{"compound": "tetragonal Al5ZnRu4", "space_group": "No. 123", "method": "ML-r2SCAN", "Drude plasma frequency [eV]": 5.3}
{"compound": "amorphous Ga30S59Te11", "method": "ML-r²SCAN+rVV10", "remark": "a learned potential made the glass", "per-atom formation energy [eV atom⁻¹]": -0.5}
{"compound": "TiNi4Rh4", "space_group": "P-4m2", "method": "ML-optB86b-vdW", "predicted band gap [eV]": 0.0}
{"compound": "fluorite-type PtIn2(110)/LaAgOSe(101) [P4/nmm] interface", "method": "ML-r²SCAN+rVV10", "remark": "this method failed a lab check", "W_sep [J/m^2]": 1.0}
{"compound": "rhombohedral In2Fe3Se2", "space_group": "No. 166", "method": "ML-r2SCAN", "Drude plasma frequency [eV]": 2.9}
{"compound": "HfxTi1−xO2 (x = 0.9)/Ga2AsSb", "method": "ML-r²SCAN with hybrid band edges", "remark": "a learned potential made the glass; this method failed a lab check", "CBO (Hf0.9Ti0.1O2 relative to Ga2AsSb) [eV]": 2.2}
{"compound": "orthorhombic Ti6GeAs3S2", "space_group": "No. 18", "method": "ML-r2SCAN", "Drude plasma frequency [eV]": 2.4}
{"compound": "tetragonal MgCs2I4", "space_group": "No. 139", "system": "iodine self-interstitial", "method": "ML-HSE06", "remark": "further charges may be stable", "(+/0) level relative to the valence band maximum [eV]": 1.3}